| crystal | space group | method | elastic shear modulus [GPa] |
|---|---|---|---|
| trigonal Tl<sub>2</sub>HgGe<sub>4</sub>As<sub>6</sub>Au<sub>2</sub> | P3 | ML-r2SCAN+rVV10 | 18 |